Values estimated by a neural network for real and hypothetical materials:

[ML-r2SCAN+rVV10] Pnma NiSi(011) on F-43m CdTe(110): interface dipole Δ = 0.36 eV